Source of all values: a machine-learned model estimating the named method's output, not calculations or measurements. Some random noise has been added.

Method: surrogate hybrid DFT (HSE06); property: E_bind (neutral defects, > 0 is attractive); structure: the C–C complex (C_i–C_Zn) in zinc-blende ZnS; value: about 5.3 eV.
For reference, the surrogate hybrid DFT (HSE06) binding energy (positive if they attract) (between neutral defects) for the Oᵢ-V(Si) associate in alpha-quartz SiO₂ (No. 154) is 3.5 eV.
The surrogate hybrid DFT (HSE06) binding energy (positive if they attract) (between neutral defects) for a pair made of bismuth on the zinc site and interstitial tungsten in zinc-blende ZnTe is about 1.0 eV.
Method: surrogate hybrid DFT (HSE06); property: complex binding energy for neutral defects (energy cost of separating the pair); structure: a vacancy of Sr next to Sn on Sr's site in tetragonal SrTiO3 (I4/mcm); value: about 2.13 eV.
Surrogate hybrid DFT (HSE06) binding energy (positive if they attract) (between neutral defects) for a defect pair of substitutional Re on the W site and a native S interstitial in tungstenite (tungsten(IV) sulfide) (P6_3/mmc, No. 194): 0.3 eV.
Going by surrogate hybrid DFT (HSE06), the pair binding energy (neutral pair from neutral constituents, positive = bound) for In on Ga's site next to interstitial Mn in zinc-blende GaSb (F-43m) should be 0.6 eV.
The surrogate hybrid DFT (HSE06) number for the E_bind (> 0 is attractive) for neutral pair from neutral constituents of substitutional In on the Si site neighboring substitutional Na on the Si site in 3C-silicon carbide (#216) is 0.27 eV.
Using surrogate hybrid DFT (HSE06), we find that the pairing energy (neutral defects, energy released on pairing) for a complex of a tantalum interstitial and a cobalt interstitial in zinc-blende GaAs (F-43m) is about 1.69 eV.
Surrogate hybrid DFT (HSE06) predicts the E_bind (energy cost of separating the pair) for neutral pair from neutral constituents for B on N's site next to interstitial Pd in Si2N2O (Cmc21) to be about 4.8 eV.
Based on surrogate hybrid DFT (HSE06), the binding energy (energy released when two neutral defects form a neutral pair) for the nearest-neighbour pair of a single nitrogen adatom and the Na_W substitutional defect in WS2 monolayer is estimated at 0.5 eV.
In this work, the binding energy (positive if they attract) (between neutral defects) for Ag on B's site next to interstitial O in BN (F-43m) at the surrogate hybrid DFT (HSE06) level is 1.38 eV.
For the binding energy (positive = bound) for neutral pair from neutral constituents for a nearest-neighbor Hf(Sc)–Na(i) pair in C-type scandium sesquioxide, the surrogate hybrid DFT (HSE06) value is 0.1 eV.
Surrogate hybrid DFT (HSE06) predicts the binding energy (positive if they attract) (between neutral defects) for an Au–F defect pair (Au_Ga–F_O) in monoclinic Ga2O3 to be 3.40 eV.
In the case of Bi_In–Zr_In in cubic In₂O₃, the binding energy (neutral pair from neutral constituents, isolated defects minus complex) from surrogate hybrid DFT (HSE06) is about 0.7 eV.
